Estimated by a model fitted to DFT

We ran estimated HSE06 on Be on Si's site next to Re on Hf's site in HfSiO4 (space group I41/amd) (remark: shallow levels aren't counted) and found that its transition level ε(0/-1) measured from the VBM is 3.33 eV.
When a defect pair of Na in an interstitial position and F in an interstitial position in cubic aluminium arsenide is calculated with ML-estimated HSE06 (remark: shallow levels aren't counted), the transition level ε(+2/0) measured from the VBM is 0.2 eV.
When a defect pair of a Re dopant on a Ga site and a Fe dopant on a Ga site in α-gallium mononitride is calculated with ML-estimated HSE06, the binding energy of the complex for neutral defects (positive if bound) is 0.61 eV.
When a defect pair of H in an interstitial position and a Re dopant on an Al site in theta-aluminum(III) oxide (space group C2/m, monoclinic) is calculated with ML-HSE06, the binding energy of the complex for neutral defects (positive if bound) is 2.55 eV.
When a defect pair of F in an interstitial position and Cr in an interstitial position in zinc-blende gallium monoarsenide (space group F-43m, cubic) is calculated with estimated HSE06, the binding energy of the complex for Cr_i⁺² + F_i⁻¹ -> (Cr_i–F_i)⁺¹ (positive if bound) is 0.95 eV.
When interstitial Ba (Ba_i) diffusion in 4H-carborundum (2+ charge state) is calculated with ML-estimated r2SCAN, the migration barrier is 2.34 eV.
We ran ML-estimated HSE06 on F on S's site next to Zr on Zn's site in zinc-blende ZnS (space group F-43m) and found that its binding energy of the complex for neutral defects (positive if bound) is 1.25 eV.
When a defect pair of a Ta dopant on a Hf site and a Na dopant on a Hf site in m-hafnium(IV) oxide is calculated with ML-estimated HSE06, the binding energy of the complex for Na_Hf⁰ + Ta_Hf⁺¹ -> (Na_Hf–Ta_Hf)⁺¹ (positive if bound) is 0.18 eV.